Estimates, from a fitted model

For each compound: ML-estimated lowest direct gap [electronvolts]; ML-estimated volume per atom V₀ [Å³/atom]; ML-estimated thermal conductivity k [W/(m K)]
Ge3As3Ir, 1.1 19.2 5.5
Lu0.9NSm0.1, 1.4 13.7 5.6
lanthanum sulfoiodide, 3.4 32 1.0
IrSi3Sb3 (Cm), 1.1 22 6.5
PrIn5Ag2TeS9, 2.1 24 0.65
La0.21Tb0.79N0.94, 1.2 15.8 3.8
Fe2S5Ti, 0.80 17.6 3.3
PbSi6Se10, 2.1 26 1.1
BiS0.8O0.2I, 1.6 29 0.64
Yb2ZnBi6Se6S7, 0.69 26 0.72
Ge0.22Sn0.78S, 1.4 24 0.9
ZnCdSn2As4, 0.59 26 3.9
Ge0.4SHg0.6, 2.2 24 0.9
NdNa3Br6 (R-3), 5.4 32 0.71
Ge0.8Sn0.2S (Pnma), 1.5 22 1.0
Na2RhC2, 1.3 17.7 5.3